* Fm-3m NbN(100) on P42/mnm SnO2(100): ML-r2SCAN+rVV10 with HSE06 band edges (remark: this method failed a lab check) electron barrier height -0.5 eV
* film of orthorhombic Co$_2$Si(100) on hexagonal BaAgP(10$\bar{1}$0): ML-r2SCAN+rVV10 with HSE06 band edges (remark: this method failed a lab check) electron barrier height 0.6 eV
* film of hexagonal Ti$_3$SiC$_2$(0001) on monoclinic Ca$_3$WO$_6$(010): ML-r2SCAN+rVV10 with HSE06 band edges (remark: this method failed a lab check) electron barrier height 0.2 eV
* Im-3m Ta(110) on Pnma YScO3(100): ML-r2SCAN+rVV10 with HSE06 band edges (remark: this method failed a lab check) electron barrier height 1.8 eV
* film of hexagonal Re(0001) on tetragonal AlInP$_2$(100) [zincblende (110)]: ML-r2SCAN+rVV10 with HSE06 band edges (remark: this method failed a lab check) electron barrier height 0.7 eV
* film of cubic Rh$_2$P(111) on orthorhombic KNbO$_3$(010): ML-r2SCAN+rVV10 with HSE06 band edges (remark: this method failed a lab check) electron barrier height -0.1 eV
* I4/m Nb5Te4(110) on P21/c ZrO2(111): ML-r2SCAN+rVV10 with HSE06 band edges (remark: this method failed a lab check) electron barrier height 1.0 eV
* film of orthorhombic Cu$_3$Sn(100) on cubic MgO(100), lattice match 2: ML-r2SCAN+rVV10 with HSE06 band edges (remark: this method failed a lab check) electron barrier height 4.0 eV
* film of cubic PdAs$_2$(100) on hexagonal TlInS$_2$(10$\bar{1}$0): ML-r2SCAN+rVV10 with HSE06 band edges (remark: this method failed a lab check) electron barrier height 0.2 eV
* film of orthorhombic Ga(111) on rhombohedral GaGeTe(0001): ML-r2SCAN+rVV10 with HSE06 band edges (remark: this method failed a lab check) electron barrier height 0.3 eV
* film of cubic Ta(110) on orthorhombic LaYO$_3$(100): ML-r2SCAN+rVV10 with HSE06 band edges (remark: this method failed a lab check) electron barrier height 1.9 eV
* film of tetragonal MoSi$_2$(110) on trigonal Te(10$\bar{1}$0): ML-r2SCAN+rVV10 with HSE06 band edges (remark: this method failed a lab check) electron barrier height 0.3 eV
* Fm-3m CoSi2(111) on C2/m Y2Si2O7(110): ML-r2SCAN+rVV10 with HSE06 band edges (remark: this method failed a lab check) electron barrier height 2.0 eV
* P42/mnm CrO2(110) on Cmcm CaSO4(010): ML-r2SCAN+rVV10 with HSE06 band edges (remark: this method failed a lab check) electron barrier height 5.6 eV
* film of tetragonal Sr$_2$Nb$_5$O$_9$(001) on orthorhombic PdF$_4$(100): ML-r2SCAN+rVV10 with HSE06 band edges (remark: this method failed a lab check) electron barrier height 1.0 eV
* film of cubic PaIr$_3$(100) on cubic Lu$_2$O$_3$(100): ML-r2SCAN+rVV10 with HSE06 band edges (remark: this method failed a lab check) electron barrier height 2.1 eV
* film of cubic Al(110) on cubic Rb$_2$Se(110), lattice match 3: ML-r2SCAN+rVV10 with HSE06 band edges (remark: this method failed a lab check) electron barrier height 0.4 eV
* film of tetragonal In(110) on rhombohedral AgInO$_2$(01$\bar{1}$2): ML-r2SCAN+rVV10 with HSE06 band edges (remark: this method failed a lab check) electron barrier height -0.1 eV
* film of tetragonal TiSb$_2$(101) on cubic BeSe(110): ML-r2SCAN+rVV10 with HSE06 band edges (remark: this method failed a lab check) electron barrier height 1.4 eV
* film of tetragonal Mo$_2$B(211) on trigonal Li$_2$CeN$_2$(0001): ML-r2SCAN+rVV10 with HSE06 band edges (remark: this method failed a lab check) electron barrier height 0.9 eV
* I4/m Ti5Se4(110) on R-3 CaSnO3(0001): ML-r2SCAN+rVV10 with HSE06 band edges (remark: this method failed a lab check) electron barrier height 0.7 eV
* film of cubic HoAs(100) on cubic NaBr(100): ML-r2SCAN+rVV10 with HSE06 band edges (remark: this method failed a lab check; 4f levels left out) electron barrier height 1.8 eV
* Fm-3m Ir(111) on R-3m KLaS2(10-14): ML-r2SCAN+rVV10 with HSE06 band edges (remark: this method failed a lab check) electron barrier height 1.2 eV
* film of cubic NbIr$_3$(100) on tetragonal AlInAs$_2$(001) [zincblende (100)]: ML-r2SCAN+rVV10 with HSE06 band edges (remark: this method failed a lab check) electron barrier height 0.6 eV
* film of tetragonal NbAs(101) on rhombohedral BiFeO$_3$(11$\bar{2}$0): ML-r2SCAN+rVV10 with HSE06 band edges (remark: this method failed a lab check) electron barrier height 1.0 eV
* film of tetragonal Nb$_4$N$_5$(100) on trigonal SiO$_2$(01$\bar{1}$1): ML-r2SCAN+rVV10 with HSE06 band edges (remark: this method failed a lab check) electron barrier height 3.1 eV
* film of cubic Cu(100) on cubic LiI(100): ML-r2SCAN+rVV10 with HSE06 band edges (remark: this method failed a lab check) electron barrier height 2.4 eV
* film of cubic Pd$_3$Sn(111) on cubic HfO$_2$(110), lattice match 2: ML-r2SCAN+rVV10 with HSE06 band edges (remark: this method failed a lab check) electron barrier height 2.7 eV
* film of cubic TiN(100) on orthorhombic LaAsTe(001): ML-r2SCAN+rVV10 with HSE06 band edges (remark: this method failed a lab check) electron barrier height 0.0 eV
* P42/n Nb3Si(110) on P213 OsSi(110): ML-r2SCAN+rVV10 with HSE06 band edges (remark: this method failed a lab check) electron barrier height 0.7 eV
* film of hexagonal Mg(0001) on tetragonal AlInAs$_2$(001) [zincblende (100)]: ML-r2SCAN+rVV10 with HSE06 band edges (remark: this method failed a lab check) electron barrier height 0.6 eV
* Pnma Ru2Si(100) on P-62m SrP(10-10): ML-r2SCAN+rVV10 with HSE06 band edges (remark: this method failed a lab check) electron barrier height 0.4 eV